All results below come from a machine-learned surrogate that estimates what the named method would give; none is a calculation or measurement. Some random noise has been added.

Density functional theory with estimated HSE06 puts the binding energy (drop in energy from two distant neutral defects to one neutral pair) for Cl at a site normally held by Si and a single Cr atom replacing Si on neighbouring sites in silicon at 2.2 eV.
Density functional theory with estimated r2SCAN puts the relaxed separation work (lower of the values for leaving the impurity on the film or on the substrate) for TiAl(101) bonded to fluorite-type CaF2(111) with 8.9e14 N atoms per square centimetre in between (remark: not checked against measurements) at about 0.55 J/m².
For the centre in BAs resulting from the capture of Li at an interstitial site by a single As vacancy (remark: all defects neutral), we find the estimated HSE06 pair binding energy to be 2.57 eV.
The estimated HSE06 result for the neutral-pair binding energy (positive when the pair is more stable than its separate neutral parts) of one Zr atom in an interstitial position in the first coordination shell of one Sb atom in place of a host O atom in Cu2O is 2.4 eV.
